# Output of a DFT surrogate (not first-principles results)

Calculations on AgAlBeTe₃ [#20] with ML-r2SCAN meta-GGA yield a shear modulus of 23.7 GPa.

With ML-r2SCAN meta-GGA, we obtain for AlAs₂GaSi₂ [#31] a shear modulus of 52 GPa.